Estimates, from a fitted model

compound | ML-estimated shear modulus [GPa]
Y2Ge2Se7 19.3
MgBe4Ge2Te2O13 46.5
Na9Ta2F19 21.2
elemental fluorine 3.52
SrC2(HRh)2 39.4
Mg1.8Zn0.2Si0.79Sn0.2Sb0.01 (Fm-3m) 43.3
LaO6SbSr2 59
LaZnSbS 29.4
trifluoroarsine 7.0
Nb3PS3 (P63/m) 62
germanium antimonide 23.7
ZnAl 32.0
Bi6O 15.4
Fe2.925Ca0.0794Sr0.0016Mg0.069Al1.9Si3O12 94
Ni4Sn7.5Sb4.5 38.9
TaNbBi2O8 54
Zn0.85Mg0.15I2 7.9
SiPt2C 80
TiZnFe2Ni2 64
LiFe4ClO6 39.4
Ni0.5Li0.5 35.3
Ca3Ti2Al2SnO12 89
Ge2Br2O 9.0
Hf2Ni2GaBi 67
Lu2SrAl2O7 111
Tc0.4Si0.6 131
Zr3Cu (Pnma) 39.5
Fe1.99Zn0.01O3 80
CaNaF3 31.9
Mg0.3Ti0.49Be1.7Ge0.5Bi0.01 (Fm-3m) 93
Ti0.86Hf0.14N0.97 187
Na4Tb3F13 33.4